Estimates for ideal, clean interfaces

formula; functional; remark; work of separation W_sep [J/m^2]
NiF2(100)/FeSi(110) interface; surrogate r2SCAN+rVV10; -; 0.84
Ag(100)/ZnGeAs2(100) interface; surrogate r2SCAN+rVV10; this method failed a lab check: work of separation; 1.29
P-4m2 CdZnTe2(100) [zincblende (110)] on F-43m LuNiSb(110); surrogate r2SCAN+rVV10; -; 1.68
YPd3(111)/SnF4(001) interface; surrogate r2SCAN+rVV10; this method failed a lab check: work of separation; 0.95
R-3m PtCoO2(0001) on P6222 NbSi2(0001); surrogate r2SCAN+rVV10; -; 6.35
TmAu(111)/YZn(110) interface; surrogate r2SCAN+rVV10; -; 2.23
WN(10-10)/Si(100) interface; surrogate r2SCAN+rVV10; this method failed a lab check: work of separation; 1.7
TmTl(100)/GdNbO4(110) interface; surrogate r2SCAN+rVV10; this method failed a lab check: work of separation; 2.05